## NiAs (No. 194)
ML-PBEsol with spin–orbit coupling results
intrinsic resistivity at 300 K: 12.9 μΩ-cm